CaRhGa (Pnma, #62) | ML-DFT (PBEsol) | estimated band gap 0.00 eV